Within ML-DFT (r2SCAN), Ga5AgY4 [P4/mmm] is found to have an absorption of a small sphere in water (700 to 1350 nm) of 3.87 μm²/μm³.
Within ML-DFT (r2SCAN), WCrLa3O6S3 [P6_3/m] is found to have an electron polaron binding of 199 meV.
Within ML-DFT (r2SCAN), Sn2NbPaSr2Na2O12 [P2_1] is found to have a bulk over shear modulus of 1.87.
Within ML-DFT (r2SCAN), WIn2O [P4/nmm] is found to have a states at Fermi level of 0.318 per eV per atom.
Within ML-HSE06 + spin-orbit coupling, the interface of In0.3125Ga0.6875P with zinc selenide (substrate: Si0.25Ge0.75(110)) is found to have an estimated second layer's gap of 2.32 eV.
Ag3NiSc4 [P4/mmm] was studied in ML-DFT (r2SCAN), where its density equals 6.21 g/cm³.
TaSrBaN3 [I-4] was studied in ML-DFT (r2SCAN), where its hydrostatic bulk modulus equals 75 GPa.
FeCe2SbO6 (211) [P-43n] (from the bulk band edges) was studied in ML-hybrid DFT (HSE06), where its electron affinity equals 2.56 eV.
Within ML-DFT (r2SCAN), SnPt2Mg3La2 [Aem2] is found to have an elastic constant (C33) of 109 GPa.
In2O5P [P-1] was studied in ML-hybrid DFT (HSE06), where its electronic polarisability equals 11.5 Å³ per formula unit.
Within ML-r²SCAN+U shifted to the HSE06 gap, FeKFr2F6 [Fm-3m] is found to have a refractive index at long wavelengths of 1.544.
Ca4Ti5Si4S22 [C2/m] was studied in ML-DFT (r2SCAN), where its reflectance below the gap equals 0.209.
Mg5SrO6 [C2/m] was studied in ML-DFT (r2SCAN), where its mean sound speed equals 5.23 km/s.
Within ML-DFT (r2SCAN), Zn11AlCa [C2/m] is found to have an interband ε2 (0.5 eV) of 92.
Pt2PdSr8 [C2/m] was studied in ML-DFT (r2SCAN), where its estimated band gap with spin-orbit coupling equals 0.00 eV.
Within ML-DFT (r2SCAN), Ti2CeIO8 [Cmmm] is found to have a resistivity times mean free path along worst axis of 284 ×10⁻¹⁶ Ω m².